Al0.9375Ga0.0625As/Al0.5Ga0.5As0.625Sb0.375 on AlAs(110) was studied in ML-HSE06+SOC (remark: this method failed a lab check), where its valence-band offset (first layer minus the second layer) equals -0.90 eV.
Within ML-r2SCAN, quasi-harmonic to first order, monoclinic Mo₄Nb in #12 is found to have an average linear CTE at 300 K (r2SCAN) of 5.4 10⁻⁶/K.
Within ML-GGA-PBEsol, the (101̄1) face of hexagonal CdAg₄Y in #191 is found to have a surface energy of 1.11 J/m2.
Within ML-r2SCAN meta-GGA, cubic ordered In₀.₂₅Al₀.₇₅ in #221 (remark: without LO-TO splitting) is found to have an ω_max(Γ) of 277 cm^-1.
tetragonal Zn₃Co₄ in #139 was studied in ML-r2SCAN meta-GGA, where its plasma energy equals 6.14 eV.
The (012) face of orthorhombic PbCa₃O₄ in #42 was studied in ML-r2SCAN meta-GGA, where its surface energy equals 0.73 J/m2.
Within ML-r2SCAN meta-GGA, a neutral V_Al center in hexagonal Al₂Pt₆Si in #189 (aluminum chemical potential at its upper limit) is found to have an E_f of 3.01 eV.
the interface between SnRh and ZrO₂ was studied in ML-r2SCAN meta-GGA (remark: a learned potential made the glass; this method failed a lab check), where its effective metal work function equals 4.36 eV.
Within ML-r2SCAN+rVV10, hexagonal Ti₂AlC (0001)/GaSe (0001) (P6₃/mmc) (remark: this method failed a lab check) is found to have an ideal work of separation (W_sep) of 2.03 J/m2.
Within ML-r2SCAN meta-GGA, tetragonal Al₂PtIrCa in #129 is found to have an intrinsic resistivity at 300 K of 23.4 μΩ cm.
monoclinic UIr₂Rb₂Te₄ in #12 was studied in ML-HSE06 hybrid DFT, where its predicted bandgap equals 0.06 eV.
Within ML-HSE06 on a learned potential's paths, Euᵢ migration in hexagonal Eu₄OF₆ in #186 (ion charge: 2, path: the easiest) is found to have a migration barrier of 1.80 eV.
Ta4Si2C3 in P63/mmc was studied in ML-r2SCAN meta-GGA, where its rigidity modulus equals 129 GPa.
Within ML-r2SCAN+U, tetragonal P₄O₆S₄ in #120 (at 300 kelvin) is found to have an isotopically pure lattice thermal conductivity of 2.08 W/(m K).
LaTl3Sb2P11 in Im-3 was studied in ML-HSE06 hybrid DFT, where its E_form equals -0.17 eV per atom.
a-(SiO₂)₀.₇₁₈(Nb₂O₅)₀.₁₉₂(Al₂O₃)₀.₀₉ was studied in ML-r2SCAN+rVV10 (remark: a learned potential made the glass), where its per-atom formation energy equals -2.93 eV per atom.
Within ML-HSE06 hybrid DFT, the (101) surface of In3CuMo3F19 in P-1 (from the bulk band edges) is found to have an E_vac − E_VBM of 7.18 eV.
Within ML-r2SCAN+rVV10 with HSE06 band edges, a film of rutile IrO₂ (110) on pyrite-type RuTe₂ (110) (remark: this method failed a lab check) is found to have a Φ_Bn of -0.24 eV.
triclinic Ti₂RhGaLi₂O₈ in #1 was studied in ML-r2SCAN meta-GGA, where its compression modulus equals 147 GPa.
Within ML-GGA-PBEsol, the (0001) face of trigonal In₄C₆Te₅ in #164 is found to have a surface energy of 0.05 J/m2.
Within ML-r2SCAN meta-GGA, V12Ag3In in Pmmm is found to have a plasma energy of 1.52 eV.
SrCa4IrS2O13 in P-1 was studied in ML-r2SCAN meta-GGA, where its α_V/3 at 300 K equals 11.0 10⁻⁶/K.
the interface between Pb₃Ni and Al₂O₃ was studied in ML-r2SCAN meta-GGA (remark: a learned potential made the glass), where its unrelaxed W_ad equals 0.21 J/m2.
Within ML-r2SCAN+rVV10, a-Zr₀.₄₄Hf₀.₃₃Mg₀.₂₃O₀.₇₀₈N₀.₇₀₈ (remark: a learned potential made the glass) is found to have a per-atom formation energy of -2.52 eV per atom.
MnFe2(PO4)2 in P21/c was studied in ML-r2SCAN+U, where its compression modulus equals 89 GPa.
monoclinic In₅Mg₆Sr₂Ge₂ in #10 was studied in ML-DFT-LDA, where its predicted bandgap equals 0.00 eV.
Within ML-r2SCAN+rVV10, the TiAl (101)–Pd₂Si (101̄1) interface (remark: this method failed a lab check) is found to have a separation work of 3.15 J/m2.
trigonal Sr₂BaS₃ in #164 (at 300 kelvin) was studied in ML-r2SCAN+rVV10, where its isotopically pure lattice thermal conductivity equals 6.1 W/(m K).
Within ML-r2SCAN with HSE06 band edges, BeCu on β-Ga2O3(001) (remark: this method failed a lab check) is found to have a Φ_Bn of -0.01 eV.
orthorhombic In₂Sr₄Ra₂Te₆S₃ in #42 was studied in ML-r2SCAN+rVV10, where its hole effective mass equals 0.80 m_e.
Within ML-r2SCAN meta-GGA, a single Ba ↔ Mn site swap in orthorhombic Mn₃YBaS₆ in #31 (charge: 0) is found to have an energy required to interchange two atoms on nearby lattice sites of 2.24 eV.
The (101̄1) face of rhombohedral La₂SeF₄ in #166 (from the bulk band edges) was studied in ML-r2SCAN meta-GGA, where its E_vac − E_VBM equals 5.59 eV.